tetragonal Mo3ZnTiLa3C5 (space group P-42m) by ML-DFT-r2SCAN → shear modulus 64 GPa
triclinic CrTi2N3 (space group P-1) by ML-DFT-r2SCAN → shear modulus 178 GPa
YMg3Nb12C4N12 (space group Fmm2) by ML-DFT-r2SCAN → shear modulus 186 GPa
PIrGe (space group Pnma) by ML-DFT-r2SCAN → shear modulus 113 GPa
trigonal Ni15Ca3Ge2As11 (space group P-3m1) by ML-r²SCAN+rVV10 → shear modulus 43 GPa
BaBi4Cu3O12 (space group Im-3) by ML-DFT-r2SCAN → shear modulus 58 GPa
orthorhombic RhCo2Mo (space group Amm2) by ML-DFT-PBEsol → shear modulus 138 GPa
monoclinic TlLiHPO3 (space group C2) by ML-DFT-r2SCAN → shear modulus 11 GPa
trigonal SnMg2Sr3 (space group P-3m1) by ML-DFT-r2SCAN → shear modulus 17 GPa
tetragonal Ti4BTe2 (space group I4/m) by ML-DFT-r2SCAN → shear modulus 53 GPa
orthorhombic PtZnV22 (space group Cmm2) by ML-DFT-r2SCAN → shear modulus 45 GPa
Ga3Co4Ni24Hg (space group R3m) by ML-DFT-r2SCAN → shear modulus 88 GPa
Sc9SiIr2C3 (space group Pm) by ML-DFT-PBEsol → shear modulus 49 GPa
trigonal Cd2BaO3 (space group P-3m1) by ML-DFT-r2SCAN → shear modulus 38 GPa
orthorhombic GaCo3Sm3 (space group Cmcm) by ML-DFT-r2SCAN → shear modulus 22 GPa
MgZr2Rh2 (space group I4/mmm) by ML-DFT-r2SCAN → shear modulus 41 GPa